Machine-learning estimates, not calculations

surrogate r2SCAN+rVV10 predicts that ZnGa₂Se₄(001) (I-4) on a Ge(100) (Fd-3m) substrate has a separation work of 1.5 J m-2.
surrogate r2SCAN+rVV10 predicts that NiAl(110) (Pm-3m) on a LaOF(101) (P4/nmm) substrate (remark: this method failed a lab check: work of separation) has a separation work of 0.99 J m-2.